Y4GeO8 in Pnma, In on Ge's site | ML-HSE06 hybrid DFT (remark: further charges may be stable) | transition level above valence band (0/-1) 0.80 eV
film of Ir(110) [Fm-3m] on ZnCN₂(110) [I-42d], lattice match 2 | ML-r2SCAN+rVV10 (remark: this method failed a lab check) | work of separation 1.54 J/m²